Throughout this document, values are a machine-learned model's estimates of what the named functional would produce, not calculations or measurements. Some random noise has been added.

Going by ML-r²SCAN, the solute segregation energy (energy with the dopant at its preferred interface site less that with it in the semiconductor) for an interface between V<sub>2</sub>C and Si(001) containing the tin-on-Si substitution (remark: an idealized interface) should be -0.7 eV.
The ML-HSE06 binding energy (neutral pair relative to its separate neutral parts, positive if bound) for the Be_Te substitutional defect paired with an added zinc atom on top of the layer at nearest-neighbour distance in monolayer MoTe<sub>2</sub> is 1.51 eV.
Property: relaxed work of separation (cost per unit area of detaching the film, with the impurity on the more favourable face); system: a film of Co(0001) on BaO(001) (rock salt type) with 11.8 atoms/nm² of sulfur at the interface (remark: not checked against measurements); ML-r²SCAN value: about 0.41 J/m2.
For interstitial F next to interstitial Ni in theta-Al2O3 (C2/m), ML-HSE06 gives the binding energy (positive if they attract) (between neutral defects) as 4.2 eV.
Based on ML-HSE06, the complex binding energy (neutral defects, positive means attraction) for a Cl_O-Cr_i pair in monoclinic ZrO2 (P21/c) is estimated at about -0.5 eV.
The short answer is that the ML-HSE06 binding energy (positive if they attract) (between neutral defects) for Cᵢ–Nb_B in zinc-blende boron arsenide is 1.77 eV.
What does ML-r²SCAN give for the relaxed work of separation (cost per unit area of detaching the film, with the impurity on the more favourable face) of an overlayer of In(101) on Al-terminated V<sub>2</sub>AlC(0001) (211 MAX type) with carbon at an areal density of 13.9 nm^-2 at the buried interface (remark: not checked against measurements)? 0.5 J/m2.
We consider the Co(0001)/Al-terminated LiAlO<sub>2</sub>(101) (γ-LiAlO2 type) boundary decorated with 4.8 aluminum atoms per square nanometre (remark: not checked against measurements), for which the ML-r²SCAN impurity-modified work of separation is about 2.2 J/m2.
ML-HSE06 association energy (energy released on pairing, with all species neutral) for a defect pair in monolayer MoSe<sub>2</sub> with the Hf_Mo substitutional defect next to the Mo monovacancy: 1.0 eV.
Density functional theory with ML-HSE06 puts the binding energy of the complex (positive means attraction) for neutral pair from neutral constituents for Y at a substitutional site paired with a Cu interstitial defect in silicon-I at 2.6 eV.
